These calculated values have been blurred a little, so none is exact.

When indium substituted for germanium or silicon at the interface of Si₀.₅Ge₀.₅ grown on Si(110) (impurity sheet density 1.19×10¹⁴ cm⁻²) (remark: the alloy is an ordered stand-in) is treated with approximate r²SCAN, the segregation energy (from the interior of Si) is about -0.2 eV.
If you need the shift of the electron barrier for the sulfur dopant replacing germanium at site 7 of plane 1, next to 3 Ti, 2 Ge and 1 Si atoms, in an amorphous Ti₀.₅₀(Si,Ge)0.50 contact to Si₀.₅Ge₀.₅ (wide sample 3), approximate HSE06 + SOC gives 0.0 eV.
Our approximate r²SCAN estimate of the transition level above valence band (0/-1) for a substitutional Li impurity at the Al site adjacent to a substitutional Mg impurity at the Al site (Li(Al)–Mg(Al)) in wurtzite aluminum nitride is about 0.43 eV.
Result for cubic SiC₂N₄(110) covered by cubic BeS(110), approximate r²SCAN+rVV10 with HSE06 band edges level, valence offset (film less substrate): about 2.95 eV.
As for a substitutional Si impurity at the Al site adjacent to a substitutional Si impurity at the Al site (Si(Al)–Si(Al)) in w-aluminum nitride (remark: at or just beyond a band edge in HSE06), the transition level above valence band (0/-2) with approximate PBE0 comes out at about 5.9 eV.
Question: For Te_Ge or Te_Si at the Si₀.₅Ge₀.₅/Ge(001) heterointerface (impurity sheet density 1.55×10¹⁴ cm⁻²) (remark: the alloy is an ordered stand-in), what is the segregation energy (from the interior of Si0.5Ge0.5) in approximate HSE06? Answer: about 0.06 eV.
Q: What is the approximate r²SCAN energy relative to the main interface site (in place of Si, in the sixth atomic layer of Si) for Zn in place of Ge or Si at the interface of Ge on Si(111) (1.95×10¹⁴ per cm²)? A: 0.84 eV.
Property: binding energy (positive if they attract) (between neutral defects); system: a substitutional Si impurity at the La site adjacent to a substitutional Sr impurity at the La site (Si(La)–Sr(La)) in hexagonal lanthanum oxide (P3̄m1); approximate HSE06 value: 4.5 eV.
The approximate r²SCAN+rVV10 value of the work of separation for orthorhombic HfGeTe₄(010) on half-Heusler HoNiSb(110) is 0.81 J/m².
Question: For B1 MgO(100) covered by tetragonal TlInSe₂(211), what is the conduction offset (film less substrate) in approximate r²SCAN+rVV10 with HSE06 band edges? Answer: about -3.49 eV.
Density functional theory with approximate r²SCAN puts the energy relative to the main interface site (in place of Si, in the seventh atomic layer of Si) for the GaP/Si(001) heterojunction with Se replacing an interfacial Si atom (impurity sheet density 1.69×10¹⁴ cm⁻²) at about 0.17 eV.
Approximate r²SCAN+rVV10 | the Nb(110)/NaCl(001) interface (remark: this method failed a lab check: a work of adhesion's change between two substrates) | work of separation | about 0.41 J/m²
The approximate HSE06 functional places the transition level above valence band (0/-1) for Al on Ga's site next to a vacancy of Ga in wurtzite GaN (P63mc) at about 1.44 eV.
Here the hole barrier from the lower sheet into the upper for ZrNI/BiBrTe bilayer (remark: this method failed a lab check: barrier for holes) is given by approximate r²SCAN+rVV10 with HSE06 band edges as about -0.3 eV.
The approximate r²SCAN result for the energy relative to the main interface site (in place of Si, in the sixth atomic layer of Si) of zinc substituted for germanium or silicon at the interface of Si₀.₇₅Ge₀.₂₅ grown on Si(001) (impurity sheet density 1.69×10¹⁴ cm⁻²) (remark: the alloy is an ordered stand-in) is about 0.2 eV.
For NaCl-type NdN(100) on cubic PbSe(110), we find the approximate r²SCAN+rVV10 work of separation to be about 0.7 J/m².
Here the segregation energy from the bulk for the Al impurity occupying Si site 1 in layer 3 of an amorphous Ti₀.₅₀(Si,Ge)0.50 contact to Si₀.₅Ge₀.₅ (1 Ge and 3 Si neighbors, wide sample 3) is given by approximate r²SCAN (Ansatz, on VASP's structure) as -0.44 eV.
